Estimates, from a fitted model

Columns: ML-estimated CTE [10⁻⁶/K]; ML-estimated thermal conductivity λ [W/mK]; ML-estimated shear modulus [GPa]; ML-estimated Debye temperature [K]
Ba2Ni3Cl10: 22, 1.3, 12.6, 214
rubidium magnesium tantalum nitride RbMg4Ta3N8: 8, 5.0, 67, 406
Rb3Al(OH)6: 24, 1.0, 13.3, 288
MgBa3V2S9: 17, 0.73, 17.9, 249
CaPtCO5: 11, 4.0, 39.3, 359
EuHO2 (No. 31): 11, 4.6, 44.0, 360
Mo0.2V0.8 intermetallic: 8, 33, 48.1, 366
Cs3Na0.2Li0.8Mo2O8: 30, 1.2, 12.3, 213
Tb11Ho5O24 (C2): 9, 5.1, 65, 383
strontium nickel telluride SrNi2Te3: 18, 3.2, 20.6, 198
calcium iron manganese sulfide CaFeMn2S6: 14, 1.9, 26.6, 319
MnS1.88O0.12: 14, 2.9, 34.4, 349
CaSnH6O6: 18, 1.8, 27.4, 443
V7O5: 10, 11, 100, 557
Si2AgBi4P9O33: 10, 1.5, 38.9, 400
BGa3C (No. 194): 10, 9, 74, 460